Q: What does ML-r²SCAN give for the (110) As1 Be1 Ge1 Sb1 surface (space group I212121)?
A: The E_surf is 0.81 J/m^2.